Estimated by a model fitted to DFT

## orthorhombic Ag3AsS4(010) on top of cubic GaP(111)A
estimated r²SCAN+rVV10 results
work of separation (WoS): 0.93 J m-2

## tetragonal SrNb4O6(001) on top of fcc Pd(100)
estimated r²SCAN+rVV10 results
work of separation (WoS): 1.9 J m-2